Estimates, from a fitted model

Columns: ML-estimated band gap E_g [eV]; ML-estimated Debye temperature [K]; ML-estimated enthalpy of formation from the elements [eV/atom]; ML-estimated highest phonon frequency [cm⁻¹]
Rb2ZrV6O18 2.48 327 -2.55 1019
K2Li2Sb2TeS4 1.60 206 -0.93 405
Sn0.95Ge0.05Se 0.85 191 -0.44 180
Al0.7B0.3Sb 1.17 320 -0.06 545
SiAsCl (space group P21/c) 2.47 199 -0.67 547
Pb0.81Ag0.19Se 0.41 159 -0.41 115
Mn2S3O8 4.59 346 -1.62 1057
As2Ca4P4Zn5 1.50 371 -0.90 303